melt-quenched amorphous zinc indium germanium oxide (In/(Zn+In+Ge) = 0.36, Ge/(Zn+In+Ge) = 0.23) by ML-r2SCAN+rVV10 (remark: a learned potential made the glass) => mass per unit volume 5.83 g/cm³
melt-quenched amorphous S-Sb-Se (32 at.% Sb and 29 at.% Se, balance S) by ML-r2SCAN+rVV10 (remark: a learned potential made the glass) => mass per unit volume 4.35 g/cm³